Learned estimates of DFT results for real and hypothetical materials.

Zr2Ir [P6_3/mmc, hexagonal], (21-30) surface | ML-DFT (r2SCAN) | surface energy: 1.80 J m-2